Machine-learning estimates, not calculations

Task: estimate the ML-estimated r²SCAN+rVV10 result for Pt$_3$Si(110) (C2/m) on Ti(10-10) (P6$_3$/mmc).
Answer: work of separation 5.32 J/m²

Task: estimate the ML-estimated r²SCAN+rVV10 result for LaCd(111) (Pm-3m) on Cs$_2$O(0001) (R-3m) (remark: this method failed a lab check: work of separation).
Answer: work of separation 0.62 J/m²